{"compound": "NaB₂NbN₄", "space_group": "R-3m", "method": "ML-HSE06", "estimated energy band gap [eV]": 1.7}
{"compound": "Zn₃Pu₂Ra₃Se₄O₁₉", "space_group": "P-1", "method": "ML-HSE06", "estimated energy band gap [eV]": 3.4}